Machine-learning estimates (not simulated directly).

With ML-r²SCAN with HSE06 band edges, we obtain for Pt_Se in Zn₃Se₂S (Cc, no. 9) (in the growth that favours it most) (remark: further charges may be stable) a defect formation energy E^f for a mid-gap Fermi level of 2.2 eV. With ML-DFT (r2SCAN), we obtain for La₂RuSn₄ (Amm2, no. 38) a G of 33 GPa. With ML-r²SCAN+rVV10, we obtain for a TiRu (100)/Au (111) stack, coincidence cell 2 (remark: this method failed a lab check) a work of interfacial separation of 3.6 J/m². With ML-hybrid DFT (HSE06), we obtain for Te on Cd's site in MgCd4Te5 (I-4) (remark: further charges may be stable) a (+/0) thermodynamic transition level above the valence band edge of 0.6 eV. Calculations on Cu₆ZnSn (P-1, no. 2) with ML-DFT (r2SCAN) yield an enthalpy of formation of 0.0 eV atom⁻¹. Calculations on amorphous Ge27Sb4S37Te32 with ML-r²SCAN+D3 (remark: a learned potential made the glass) yield a per-atom formation energy of -0.1 eV atom⁻¹. Calculations on YSc2HfRh4 (R-3m) with ML-DFT (r2SCAN) yield a compression modulus of 145 GPa. With ML-hybrid DFT (HSE06), we obtain for In_Ag in Ag₂InGaO₄ (P-3m1, no. 164) (remark: further charges may be stable) a (+/0) thermodynamic transition level above the valence band edge of 1.2 eV. With ML-r²SCAN with HSE06's shift, we obtain for non-crystalline hafnium silicon oxynitride (Hf₀.₉₁Si₀.₀₉O₁.₃₈₁N₀.₄₁₃) (remark: a learned potential made the glass; this method failed a lab check) an estimated optical band gap E_g from the Tauc plot of 4.0 eV. With ML-r²SCAN+rVV10, we obtain for ScSbS₃ (Pnma, no. 62) a static dielectric constant κ of 25. With ML-DFT (r2SCAN), we obtain for AgInSnTe₄ (I-4, no. 82) a r2SCAN high-frequency relative permittivity of 10. With ML-DFT (r2SCAN), we obtain for the (211) facet of Sr₂MgAg₄In₃ (P-4m2, no. 115) a workfunction of 3.5 eV. Calculations on CaTeO4 (I41/a) with ML-DFT (r2SCAN) yield a r2SCAN high-frequency relative permittivity of 3.5. Calculations on KAlF₄ (001) deposited on GeSe (100) with ML-r²SCAN+rVV10 with HSE06 band edges yield a valence band step from GeSe to KAlF₄ of -3.2 eV. Calculations on non-crystalline Si₀.₄₆Te₀.₄₅Sb₀.₀₉ with ML-r²SCAN+rVV10 (remark: a learned potential made the glass) yield a Young's modulus (Y) of 30 GPa. Calculations on CuBe₄CoO₆ (R-3m, no. 166) with ML-hybrid DFT (HSE06) yield an optical dielectric constant of 4.1. With ML-r²SCAN on a learned potential's paths, we obtain for vacancy-mediated Y self-diffusion in hexagonal YInO₃ (P6₃cm, no. 185) (ion charge: 3, path: the easiest) an E_m of 2.9 eV. With ML-DFT (PBEsol), we obtain for HfZrAs (Pnma, no. 62) a compression modulus of 141 GPa. With ML-DFT (r2SCAN), we obtain for Sc₃AsS₂ (P-1, no. 2) a G of 62 GPa. Calculations on SrAlCrO₄ (P4₁22, no. 91) (at 300 K) with ML-r²SCAN+U yield an isotopically pure κ_ph of 6 W m⁻¹ K⁻¹. Calculations on K2CdSiTe2Se2 (Fmm2) with ML-r²SCANh yield an optical dielectric constant of 5.1. Calculations on ZnP₂N₄ (Fd-3m, no. 227) with ML-DFT (r2SCAN) yield a r2SCAN high-frequency relative permittivity of 5.1. Calculations on NAuIn₄ (P4/mmm, no. 123) with ML-DFT (r2SCAN) yield an estimated band gap E_g of 0.0 eV. With ML-hybrid DFT (HSE06), we obtain for non-crystalline Mg₀.₅₄Sr₀.₃₆Si₀.₁O₁.₁ (remark: a learned potential made the glass) an estimated band gap E_g including band-tail states of 4.4 eV. Calculations on SrSiP2 (P41212) with ML-DFT (r2SCAN) yield a compression modulus of 56 GPa. With ML-r²SCAN+U, we obtain for ZnGeTeO₆ (P4₂nm, no. 102) a compression modulus of 205 GPa. Calculations on the (011) facet of LaFe₃O₆ (Pna2₁, no. 33) with ML-r²SCAN+U yield a surface energy σ of 1.1 J/m². With ML-hybrid DFT (HSE06), we obtain for the (101) facet of NaBaPO₄ (Pnma, no. 62) (from the bulk band edges) an ionisation energy of 6.2 eV. Calculations on Yb₃Si₅ in contact with 3C-SiC (110) with ML-DFT (r2SCAN) yield an interfacial energy γ of 2.3 J/m². With ML-r²SCAN+rVV10, we obtain for La₄SbAs₂S (Imma, no. 74) a plasma energy of 3.1 eV. With ML-DD-RSH-CAM, we obtain for Sb on Se's site in MgInFe14SbSe17 (R3m) (remark: further charges may be stable) an acceptor ionization energy (0/−) of 0.8 eV. With ML-r²SCAN+rVV10, we obtain for R-3m RbLuO2(10-11) on Ia-3 Lu2O3(100) (remark: this method failed a lab check) a work of interfacial separation of 1.8 J/m².